Rough figures, taken from calculations and perturbed at random.

With the approximate HSE06 (Ansatz, unrelaxed, k points: 2) functional, the electron injection barrier shift for P for Si in plane 1 (site 1, with 1 Co and 3 Si as neighbours) at a contact of amorphous Co0.50Si0.50 on Si, sample 2 works out to -0.28 eV.
Density functional theory with approximate r²SCAN (VASP, relaxed, force limit: 0.02, k points: 4, spin orbit: False) puts the electron injection barrier shift for indium replacing silicon at site 4 (surrounded by 1 Ti and 4 Si) in atomic plane 3 of sample 9 of an amorphous Ti₀.₅₀Si₀.₅₀ contact on silicon at 0.29 eV.
Approximate HSE06 (VASP, unrelaxed, k points: 2, spin orbit: False) puts the electron injection barrier shift for tin replacing silicon at site 1 (surrounded by 2 Ti and 5 Si) in atomic plane 1 of sample 2 of an amorphous Ti₀.₆₂Si₀.₃₈ contact on silicon at 0.08 eV.
Note on silicon contacted by amorphous Ni₀.₅₀Si₀.₅₀ (sample 3) with S in place of Si at site 1 of plane 1 (4 neighboring Si atoms): electron injection barrier shift with approximate r²SCAN (Ansatz, on VASP's structure) is -0.44 eV.
With exchange and correlation described by approximate HSE06 + SOC, the electron injection barrier shift for Se_Ge at the a-Ti₀.₅₀(Si,Ge)0.50/Si₀.₅Ge₀.₅ contact (plane 4, site 3, 1 Ge + 3 Si neighbours, sample 4) is -0.33 eV.
The entry for gallium replacing silicon at site 2 (surrounded by 2 Ti and 2 Si) in atomic plane 1 of sample 10 of an amorphous Ti₀.₅₀Si₀.₅₀ contact on silicon records the approximate r²SCAN (VASP, relaxed) electron injection barrier shift as 0.2 eV.
For the electron injection barrier shift of silicon contacted by amorphous Ti₀.₅₀Si₀.₅₀ (sample 2) with Ga in place of Si at site 1 of plane 3 (4 neighboring Si atoms), approximate HSE06 + SOC yields 0.3 eV.
Our approximate r²SCAN (VASP, relaxed) estimate of the electron injection barrier shift for silicon contacted by amorphous Ti₀.₃₃Si₀.₆₇ (sample 3) with As in place of Si at site 1 of plane 3 (4 neighboring Si atoms) is -0.72 eV.
Within the approximate HSE06 (Ansatz, unrelaxed) approximation, the electron injection barrier shift for gallium replacing silicon at site 2 (surrounded by 2 Ge and 2 Si) in atomic layer 2 of sample 3 of an amorphous Ti₀.₅₀(Si,Ge)0.50 contact on Si₀.₅Ge₀.₅ takes the value 0.30 eV.
